Estimated by a model fitted to DFT

trigonal Ti2O (10-10)/cubic AlP (111)B by estimated r2SCAN+rVV10 (remark: this method failed a lab check: work of separation) → ideal work of separation (W_sep) 3.4 J/m2
hexagonal TaB2 (10-12)/tetragonal ZrAl3 (001) by estimated r2SCAN+rVV10 → ideal work of separation (W_sep) 3.33 J/m2
tetragonal MgSb2O6 (001)/tetragonal BaHBr (001) by estimated r2SCAN+rVV10 → ideal work of separation (W_sep) 0.7 J/m2
Im-3m Cs(110) on Pnma NdRhO3(100) by estimated r2SCAN+rVV10 (remark: this method failed a lab check: work of separation) → ideal work of separation (W_sep) 1.54 J/m2
hexagonal YCu5 (0001)/trigonal Ge2Sb2Te5 (0001) by estimated r2SCAN+rVV10 (remark: this method failed a lab check: work of separation) → ideal work of separation (W_sep) 1.43 J/m2
Al3Sc(111) on CaZrO3(001) (orthorhombic perovskite structure) by estimated r2SCAN+rVV10 (remark: this method failed a lab check: a work of adhesion's change between two substrates) → separation work 1.29 J/m2
Fd-3m YNi2(110) on Ama2 Sr2SnS4(100) by estimated r2SCAN+rVV10 (remark: this method failed a lab check: work of separation) → ideal work of separation (W_sep) 2.24 J/m2
I4/mmm Ba2HfS4(001) on P42/mnm SnO2(100) by estimated r2SCAN+rVV10 → ideal work of separation (W_sep) 0.83 J/m2
CuPd (110)/Ta-ended Ta2N (10−11) by estimated r2SCAN+rVV10 (remark: this method has passed no lab check, and failed one on pairs that react) → separation work 4.47 J/m2
tetragonal RuO2 (110)/cubic BeSe (110) by estimated r2SCAN+rVV10 (remark: this method failed a lab check: work of separation) → ideal work of separation (W_sep) 1.23 J/m2
monoclinic Ir4Si5 (001)/cubic MgAg (111) by estimated r2SCAN+rVV10 → ideal work of separation (W_sep) 2.4 J/m2
hexagonal InGaO3 (11-20)/cubic NbFeSb (100) by estimated r2SCAN+rVV10 → ideal work of separation (W_sep) 2.39 J/m2
orthorhombic YF3 (010)/cubic SrSe (100) by estimated r2SCAN+rVV10 → ideal work of separation (W_sep) 0.5 J/m2
Pm-3n Mo3Ga(110) on Pnna GeAsSe(001) by estimated r2SCAN+rVV10 (remark: this method failed a lab check: work of separation) → ideal work of separation (W_sep) 2.59 J/m2
cubic Cu (111)/cubic HoTe (100) by estimated r2SCAN+rVV10 → ideal work of separation (W_sep) 1.71 J/m2
monoclinic Ta2O5 (110)/monoclinic LaTaO4 (011) by estimated r2SCAN+rVV10 → ideal work of separation (W_sep) 1.17 J/m2
Fm-3m LiBr(110) on P4mm PbTiO3(100) by estimated r2SCAN+rVV10 → ideal work of separation (W_sep) 0.68 J/m2
cubic Al (110)/orthorhombic Ca3VN3 (001) by estimated r2SCAN+rVV10 (remark: this method failed a lab check: work of separation) → ideal work of separation (W_sep) 1.48 J/m2
cubic Co2MnSi (111)/hexagonal Zn (0001) by estimated r2SCAN+rVV10 → ideal work of separation (W_sep) 3.18 J/m2
I4/mmm NbPd3(001) on P-3m1 HfSe2(0001) by estimated r2SCAN+rVV10 (remark: this method failed a lab check: work of separation) → ideal work of separation (W_sep) 1.19 J/m2
orthorhombic CrB (111)/orthorhombic Na2PtO2 (011) by estimated r2SCAN+rVV10 (remark: this method failed a lab check: work of separation) → ideal work of separation (W_sep) 0.81 J/m2
tetragonal MoO2 (100)/cubic Co2FeAl (110) by estimated r2SCAN+rVV10 → ideal work of separation (W_sep) 1.73 J/m2
tetragonal Co2B (101)/monoclinic Ni3Sn4 (100) by estimated r2SCAN+rVV10 → ideal work of separation (W_sep) 3.57 J/m2
cubic Ir (111)/hexagonal Sm (0001) by estimated r2SCAN+rVV10 → ideal work of separation (W_sep) 4.39 J/m2